Calculated results with some random noise added

approximate HSE06 predicts that the Sr_Hf-Ta_Hf pair in HfO2 (Pca21) (remark: some electrons of Sr_Hf–Ta_Hf(-6) may be the host's own; Sr_Hf–Ta_Hf(-6) may not be converged; some electrons of Ta_Hf(-4) may be the host's own) has a binding energy (positive if they attract) (Sr_Hf(-2) + Ta_Hf(-4) → Sr_Hf–Ta_Hf(-6)) of -1.01 eV.
approximate HSE06 gives the 1NN complex of a single Ge atom replacing Ga with Zn on the Ga sublattice in β-Ga2O3 a binding energy (positive if they attract) (Ge_Ga(+1) + Zn_Ga(-1) → Ge_Ga–Zn_Ga(0)) of 0.47 eV.
approximate HSE06 gives the nearest-neighbour pair of Se on the As sublattice and interstitial H in zinc-blende GaAs a transition level below conduction band (+2/0) of 0.94 eV.
approximate HSE06 gives a vacant Ge site in zinc-blende SiGe (F-43m) (an ordered alloy) (remark: v_Ge(-1) can rearrange into a lower defect; v_Ge(-2) can rearrange into a lower defect) a position of the -1/-2 level above the VBM of 0.69 eV.